Estimates, from a fitted model

# ML-estimated band gap [eV]; ML-estimated static dielectric constant; ML-estimated Debye temperature [K]
La8Sb2O15 | 3.57, 19.3, 334
Ti5Cl8 | 1.57, 6.7, 260
K2S0.96Se0.04 | 2.07, 5.8, 246
YNaTl2Br6 | 3.63, 13.9, 126
Sn4OsP4 | 0.80, 25.6, 315
ErCu0.1Ni0.9Sb | 0.19, 19.5, 313
BaNa0.9Tl0.1SbS3 | 2.24, 16.4, 204
LiHg0.02Zn0.98N | 1.77, 13.7, 616
H9RhP0.3N2.7Cl3 | 2.92, 4.91, 280
In8Bi4.72Se10.28 | 0.95, 19.8, 162
Si0.95Se0.05Te2 | 1.49, 10.5, 152
In0.3Ga0.2As0.8P0.7 | 1.01, 19.2, 283
CdLiB0.94N0.06O3 | 4.13, 10.4, 403
EuAgSe2 | 1.27, 16.2, 187
Nb2Ni3O8 | 2.75, 14.8, 504
Sn3In2Sr3N8 | 1.70, 19.6, 422
Mg0.5Al1.8In0.45Ag0.25Te4 | 1.48, 10.6, 192
ScY3S6 | 2.15, 17.2, 333
Al2SrSiS6 | 3.95, 11.3, 331
Rb2.9K0.1Sb2Cl9 | 2.81, 12.8, 167
Al1.42Cu0.58S2.1 | 2.94, 9.8, 410
InYBa2S5 | 2.98, 14.6, 259
Hg5InGaS8 | 1.83, 16.5, 171
AgTcSr8As4O6 | 0.99, 15.0, 284